These calculated values have been blurred a little, so none is exact

approximate DFT-HSE06 gives Au_Si–Na_i in diamond cubic Si (Fd-3m) a binding energy (positive if they attract) (Au_Si(0) + Na_i(+1) → Au_Si–Na_i(+1)) of 0.65 eV.

approximate DFT-HSE06 gives N_C–Ti_Si in 4H-SiC a binding energy (positive if they attract) (between neutral defects) of 1.48 eV.